These calculated values have been blurred a little, so none is exact.

Estimated CBO (Zn₀.₇₅Cd₀.₂₅Se₀.₁₈₇₅Te₀.₈₁₂₅ − Zn₀.₁₈₇₅Cd₀.₈₁₂₅Se) for the Cd₀.₈₁₂₅Zn₀.₁₈₇₅Se/Zn₀.₇₅Cd₀.₂₅Se₀.₁₈₇₅Te₀.₈₁₂₅ heterojunction on a (001) Zn₀.₁₈₇₅Cd₀.₈₁₂₅Se substrate (approximate HSE06 + spin-orbit coupling): 0.78 eV.
At the approximate DFT-r2SCAN level, the lowest obtained energy ΔE_min at 3.96 Å defect spacing and charge 0, measured from the closest-pair configuration for the Mg-vacancy pair (Mg_Zr–V_O) in monoclinic zirconium dioxide is 0.9 eV.
In this work, the ΔE_seg per defect for a Σ5(210) grain boundary in Rh with Si in hole 1 and Si in hole 2 at the approximate r2SCAN (Ansatz, on a learned potential's structure, coarse mesh) level is about -0.38 eV.
Checked the approximate DFT-HSE06 migration energy along [0 1 0] for vacancy-mediated Zr diffusion on the Ga sublattice in β-gallium(III) oxide (charge state -2) (remark: r2SCAN's barrier changed by -0.36 eV from the smaller supercell to the larger, so it may not be converged in the cell's size) and got about 2.53 eV.
The approximate DFT-r2SCAN data give the grain boundary segregation energy for the lowest-energy site for Ag with Hf in solid solution (800 K) as about -0.34 eV.
